A fitted model's guesses for possibly hypothetical materials

crystal & theory & remark & elastic modulus [GPa] \\
\hline
amorphous Bi49Si43Al8 oxide & ML-r²SCAN+rVV10 & a learned potential made the glass & 58 \\
amorphous Ba67La18Al10Fe5 oxide & ML-r²SCAN+rVV10 & a learned potential made the glass & 46.5 \\
a-Ta$_{16.5}$Te$_{6.6}$Zr$_{3.9}$Nb$_{3}$O$_{69.9}$ & ML-r²SCAN+rVV10 & a learned potential made the glass & 81 \\
amorphous Hf$_{0.8}$Sr$_{0.11}$Si$_{0.09}$O$_{0.389}$N$_{1.001}$ & ML-r²SCAN+rVV10 & a learned potential made the glass & 146 \\
a-Zr$_{17.1}$Ta$_{14}$O$_{69}$ & ML-r²SCAN+rVV10 & a learned potential made the glass & 117 \\
amorphous Si68Ca24Ti8 oxide & ML-r²SCAN+rVV10 & a learned potential made the glass & 67 \\
amorphous germanium-tellurium-selenium (23 at.% Ge, 73 at.% Te and 4 at.% Se) & ML-r²SCAN+rVV10 & a learned potential made the glass & 19.4 \\
a-Nb$_{17.6}$Mg$_{15.1}$Ga$_{3.2}$O$_{64}$ & ML-r²SCAN+rVV10 & a learned potential made the glass & 97 \\
a-Sr$_{44}$Zn$_{6}$O$_{50}$ & ML-r²SCAN+rVV10 & a learned potential made the glass & 53 \\
a-Zr$_{12.9}$Nb$_{11.8}$Al$_{8.5}$Ba$_{3.7}$O$_{45.4}$N$_{17.7}$ & ML-r²SCAN+rVV10 & a learned potential made the glass & 120 \\
a-Ta$_{22.2}$Ca$_{15.5}$O$_{44.9}$N$_{17.4}$ & ML-r²SCAN+rVV10 & a learned potential made the glass & 95 \\
amorphous Cr96Hf4 oxide & ML-r²SCAN+rVV10 & a learned potential made the glass & 43.1 \\
amorphous In48Si7Te34Se11 & ML-r²SCAN+rVV10 & a learned potential made the glass & 32.3 \\
a-Si$_{29.6}$Ca$_{10.9}$O$_{38}$N$_{21.4}$ & ML-r²SCAN+rVV10 & a learned potential made the glass & 108 \\
amorphous germanium-antimony-tellurium-selenium (41 at.% Ge, 33 at.% Sb, 17 at.% Te and 9 at.% Se) & ML-r²SCAN+rVV10 & a learned potential made the glass & 36.8 \\
amorphous Zr42Nb41Ta17 oxide & ML-r²SCAN+rVV10 & a learned potential made the glass & 98 \\
amorphous Y50Ta36Ti14 oxide & ML-r²SCAN+rVV10 & a learned potential made the glass & 110 \\
a-Zn$_{18.3}$In$_{12.9}$Sn$_{10.4}$O$_{58.4}$ & ML-r²SCAN+rVV10 & a learned potential made the glass & 109 \\
amorphous Sb20Ge20Se60 & ML-r²SCAN+rVV10 & a learned potential made the glass & 18.8 \\
a-Hf$_{16.2}$Zn$_{10.3}$Si$_{10.3}$O$_{63.2}$ & ML-r²SCAN+rVV10 & a learned potential made the glass & 108 \\
amorphous Zr65Hf26Al9 oxide & ML-r²SCAN+rVV10 & a learned potential made the glass & 143 \\
amorphous Sb29Ge18Te33S20 & ML-r²SCAN+rVV10 & a learned potential made the glass & 23.5 \\
amorphous zinc-tellurium-selenium (17 at.% Zn, 26 at.% Te and 57 at.% Se) & ML-r²SCAN+rVV10 & a learned potential made the glass & 21.1 \\
amorphous Sb38Ge32Se23Te7 & ML-r²SCAN+rVV10 & a learned potential made the glass & 33.1 \\